None of the values below was calculated or measured; each is a machine-learned estimate of what the named method would yield. Some random noise has been added.

Method: estimated HSE; property: binding energy (positive if they attract) (between neutral defects); structure: the (Bi_{Ge} + Ga_{Si}) complex in zinc-blende SiGe (No. 216, alloy with ordered site occupancy); value: 1.6 eV.
The table lists the estimated HSE overall cluster binding energy (all species neutral, positive when more stable than the fully separated parts) for a complex of one vacancy and one N and two Be on adjoining lattice sites in diamond cubic Si (Fd-3m) as 5.1 eV.
In the case of a nearest-neighbor Ca_Ge–H_i pair in zinc-blende SiGe (ordered alloy structure), the binding energy (positive if they attract) (between neutral defects) from estimated HSE is 2.36 eV.
Within estimated HSE, the pair binding energy (positive if bound) for neutral defects for Nb on Si's site next to interstitial Na in zinc-blende SiGe (F-43m, an ordered alloy) comes to 1.28 eV.
Density functional theory with estimated HSE puts the complex binding energy (neutral pair from neutral constituents, positive = bound) for a Ta–Pt defect pair (Ta(Ge)–Pt(i)) in zinc blende GeSi (No. 216, ordered alloy structure) at about 2.5 eV.
The stepwise interstitial binding energy obtained with estimated HSE for the complex formed when an interstitial sulfur atom joins a single In3V defect in Si (remark: all defects neutral) is about 4.8 eV.
At the estimated HSE level, the binding energy (positive if they attract) (between neutral defects) for the Mn–Sr complex (Mn_{Ge}–Sr_{Ge}) in germanium (Ge) is 1.5 eV.
For the association energy for neutral defects (> 0 is attractive) for the (Znᵢ–Sb_Si) defect complex in zinc blende Si₀.₅Ge₀.₅ (F4̄3m, atomically ordered alloy), the estimated HSE value is about 0.3 eV.
The estimated HSE prediction for the binding energy (positive if they attract) (between neutral defects) of the vacancy-La pair (Va_Ge–La_Si) in zinc blende Si0.5Ge0.5 (ordered alloy structure) is 3.2 eV.
Method: estimated HSE; property: association energy (neutral pair from neutral constituents, isolated defects minus complex); structure: the (Be_Ge–Sb_Si) defect complex in zincblende Si0.5Ge0.5 (#216, ordered alloy); value: 1.6 eV.
According to estimated HSE, the cumulative binding energy for the dopant-decorated vacancy AsN2V in diamond-cubic Ge (No. 227) (remark: all defects neutral) equals 5.07 eV.
Note that the estimated HSE full dissociation energy (cost of separating the cluster into a vacancy and individual dopants, all neutral) for a vacancy with two In and one Ge on neighbouring lattice sites in Si-I is 4.2 eV.
Our estimated HSE estimate of the binding energy of the complex (neutral defects, energy cost of separating the pair) for substitutional Zn on the Si site next to substitutional Ag on the Ge site (Zn_Si–Ag_Ge) in zinc-blende Si0.5Ge0.5 (F-43m, alloy in an ordered configuration) is about 0.9 eV.
The binding energy (positive if they attract) (between neutral defects) for O on Si's site next to interstitial Zn in diamond cubic Si (Fd-3m), according to estimated HSE, is 2.8 eV.
The incremental binding energy (separate cluster and interstitial minus the combined complex, all neutral) obtained with estimated HSE for the defect in diamond cubic elemental silicon (Fd-3m, #227) made by adding the sodium interstitial to a vacant site bordered by four N in substitutional positions is about 3.6 eV.
